Surrogate-model predictions

Within ML-HSE06, the Fe_i-N_i complex in monoclinic HfO2 (remark: shallow levels aren't counted) is found to have a transition level above valence band (+6/+5) of 0.37 eV.
Within ML-estimated HSE06, silicon substituting for carbon paired with an extra, interstitial chlorine atom in 4H-SiC (remark: shallow levels aren't counted) is found to have a +3/+2 charge-state transition energy above the VBM of 0.35 eV.